formula	space group	theory	transverse speed of sound [km s⁻¹]
HfNbI₂	Pbcm, #57	ML-DFT (r2SCAN)	1.53